Please note that all values here are machine-learned estimates of the indicated method's results, not actual calculations or measurements. Some random noise has been added.

Evaluating the work of separation after relaxation for the interface between TiN(001) and Ru-ended caesium chloride-type RuSi(111) containing 13.0 H atoms per square nanometre (remark: this method has passed no lab check, and failed one on pairs that react) with ML-estimated r2SCAN+rVV10 gives 1.4 J/m2.
The complex binding energy (sum of the two neutral formation energies minus that of the neutral pair) for Sr substituting for Ge adjacent to B at a site normally held by Si in SiGe, ordered as zinc blende (the real alloy is random), according to ML-estimated HSE06, is about 0.5 eV.
Our ML-estimated HSE06 estimate of the incremental binding energy (separate cluster and interstitial minus the combined complex, all neutral) for the defect in Si made by adding one Cr atom in an interstitial position to a vacant site bordered by four N in substitutional positions is about 0.0 eV.
Next is the nearest-neighbour configuration of an interstitial C atom and interstitial C in 4H-SiC, where ML-estimated HSE06 puts the pair stabilization energy (energy saved by combining two neutral defects into a neutral complex) at 2.6 eV.
The ML-estimated HSE06 value of the pairwise binding energy for the 1NN complex of substitutional Al on the Si site with a substitutional Ti atom in Si (Fd-3m) (remark: all defects neutral) is about 0.15 eV.
We report the ML-estimated HSE06 binding energy (drop in energy from two distant neutral defects to one neutral pair) for an interstitial Ta atom in the first coordination shell of an extra Cr atom between lattice sites in silicon as about 0.5 eV.
